Calculated results with some random noise added

{"compound": "zinc-blende GaAs", "space_group": "F-43m", "system": "vacancy on the As sublattice in the first coordination shell of S occupying one As site", "method": "approximate HSE06", "remark": "the host may rearrange around S_As–v_As(0); S_As–v_As can rearrange into a lower defect; v_As can rearrange into a lower defect", "binding energy (positive if they attract) (S_As(+1) + v_As(-1) → S_As–v_As(0)) [eV]": 0.87}